Read every value below as a machine-learned estimate of what the stated method would give, not as a calculation or measurement. Some random noise has been added.

Modelling an extra Ru atom between lattice sites immediately neighbouring a substitutional Cr atom in C (Fd-3m) with ML-estimated HSE06, one finds that the association energy (energy released on pairing, with all species neutral) is 5.4 eV.
ML-estimated HSE06 puts the binding energy for C at an interstitial site and Au on the Si sublattice in adjacent positions in the SiGe lattice (remark: all defects neutral) at 0.81 eV.
When Ti on the Si sublattice directly beside an extra Mo atom between lattice sites in Si is treated with ML-estimated HSE06, the defect binding energy (pair and separate parts all uncharged, positive means bound) is about 1.27 eV.
The ML-estimated HSE06 result for the total binding energy (fully separated minus clustered, neutral charge states throughout) of the N3BiV complex in Si is 9.55 eV.
In this work, the work of separation (relaxed separated slabs minus the joined interface, per unit area, with the impurity on its preferred side) for a layer of Y(0001) on a substrate of β-YF3-type YF3(010) with 1.20 ML of Cr sandwiched between them (remark: not checked against measurements) at the ML-estimated r2SCAN level is 0.75 J/m².
The ML-estimated r2SCAN+rVV10 data give the impurity-modified work of separation for a film of Ag(111) on matlockite-type LaOBr(001) with Ti at 8.2 atoms per nm² at the interface (remark: this method failed a lab check: a work of adhesion's change between two substrates) as about 0.92 J/m2.
For the separation energy per unit area (after relaxation, impurity kept on the side that minimizes the energy) of RuAl(110) on ζ-Fe2N-type W2C(101) with B at 12.9 atoms per nm² trapped beneath the film (remark: this method has passed no lab check, and failed one on pairs that react), ML-estimated r2SCAN+rVV10 yields 3.90 J/m2.
We report the ML-estimated HSE06 pair binding energy for a defect pair in Si (Fd-3m) with one Ag atom in place of a host Si atom next to substitutional W (remark: all defects neutral) as 0.58 eV.
Question: For the vanadium interstitial at the Hf5Si3/Ge(001) interface (remark: an idealized interface), what is the dopant segregation energy in ML-estimated r2SCAN? Answer: -3.10 eV.
For one Sn atom in place of a host Si atom at the Si(001) face beneath a layer of amorphous Sc0.9Hf0.1O1.55 (remark: an idealized interface; a learned potential made the glass), the interface segregation energy (lowest-energy interface site minus semiconductor bulk site) at the ML-estimated r2SCAN level of theory is -0.3 eV.
The value we adopt for the ML-estimated HSE06 neutral binding energy (referenced to the two isolated neutral defects, positive if pairing is favoured) of the Ti-on-Al substitution and the W_Al substitutional defect on neighbouring sites in Al2O3 (R-3c) is 2.07 eV.
The ML-estimated r2SCAN result for the interface segregation energy (lowest-energy interface site minus semiconductor bulk site) of a single As atom replacing Si at the plane of contact between Ni4B3 and Si(001) (remark: an idealized interface) is about -0.76 eV.
Applied to the 1NN complex of Mo on the Si sublattice with substitutional Ge on the Si site in silicon, ML-estimated HSE06 gives the binding energy (energy released when two neutral defects form a neutral pair) as -0.1 eV.
Turning to Ru(0001) in contact with Si3N4(10-10) (β-silicon nitride structure) across an interface containing 2/3 ML of O (remark: this method failed its lab check), the ML-estimated r2SCAN+rVV10 relaxed separation work (lower of the values for leaving the impurity on the film or on the substrate) amounts to 1.89 J/m².
